Machine-learning estimates, not calculations

NdPt$_2$(110)/ZrW$_2$(110) was studied in estimated r²SCAN+rVV10, where its work of interfacial separation equals 4.87 J/m^2.